Crystal; Space group; Theory; Estimated band-gap energy [eV]
CdTc2Ti3; P4/mmm; ML-r2SCAN; 0.00